Estimated by a model fitted to DFT

Calculations on C_O-F_i in o-hafnium oxide [Pca21, orthorhombic] with ML-predicted HSE yield a binding energy (neutral pair from neutral constituents, positive = bound) of 3.36 eV.
With estimated r²SCAN, we obtain for Zn_i diffusion in tetragonal strontium titanate [I4/mcm, tetragonal] (q = +3) a migration barrier of 1.69 eV.
With ML-predicted HSE, we obtain for B_Si-Zr_Si in 4H-silicon carbide a binding energy (neutral pair from neutral constituents, positive = bound) of 0.4 eV.
With ML-predicted HSE, we obtain for Mg_In-Y_Ga in IGZO [P2/m, monoclinic] (an ordered alloy) (remark: shallow levels aren't counted) a transition level ε(0/-) measured from the VBM of 0.57 eV.
With ML-predicted HSE, we obtain for V_O-F_i in monoclinic zirconia [P21/c, monoclinic] a binding energy (V_O^{•} + F_i′ -> (V_O–F_i)^{×}, positive = bound) of 1.1 eV.
Calculations on Li_Si-Sb_Si in zinc-blende SiGe (an ordered alloy) with ML-estimated HSE yield a binding energy (neutral pair from neutral constituents, positive = bound) of 1.36 eV.
With estimated r²SCAN, we obtain for Au_i diffusion in zinc-blende boron arsenide [F-43m, cubic] (q = -1) a migration barrier of 1.31 eV.
With ML-predicted HSE, we obtain for O_S-Be_i in 2H-tungsten disulfide a binding energy (O_S^{×} + Be_i^{×} -> (O_S–Be_i)^{×}, positive = bound) of 0.27 eV.
With ML-predicted r²SCAN, we obtain for C_i diffusion in α-quartz germanium dioxide [P3121, trigonal] (q = +2) a migration barrier of 1.35 eV.
Calculations on O on N's site next to interstitial Na in h-BN [P63/mmc] with surrogate HSE (remark: shallow levels aren't counted) yield a transition level ε(0/-) measured from the VBM of 5.49 eV.
With ML-HSE, we obtain for Mg on Mo's site next to Mg on Mo's site in 2H-MoS2 [P63/mmc] a binding energy (Mg_Mo′ + Mg_Mo^{×} -> (Mg_Mo–Mg_Mo)′, positive = bound) of 1.36 eV.
With ML-predicted HSE, we obtain for F_i-H_i in cubic zinc telluride a binding energy (F_i′ + H_i^{•} -> (F_i–H_i)^{×}, positive = bound) of 0.81 eV.
With ML-predicted HSE, we obtain for Ta_Ca-Be_i in cubic calcium fluoride a binding energy (Ta_Ca^{•} + Be_i^{×} -> (Ta_Ca–Be_i)^{•}, positive = bound) of 0.93 eV.
Calculations on Mg on Hf's site next to Mn on Zr's site in HfZrO4 [Pc] (an ordered alloy) with ML-estimated HSE yield a binding energy (Mg_Hf′′ + Mn_Zr′′ -> (Mg_Hf–Mn_Zr)′′′′, positive = bound) of -0.49 eV.
With ML-estimated HSE, we obtain for vanadium in an interstitial position adjacent to vanadium in an interstitial position in diamond cubic silicon [Fd-3m, cubic] (remark: shallow levels aren't counted) a transition level ε(+/0) measured from the VBM of 0.73 eV.
Calculations on B_C-Si_C in cubic diamond (carbon) with surrogate HSE yield a binding energy (E_F = E_v + E_g/2, positive = bound) of -1.37 eV.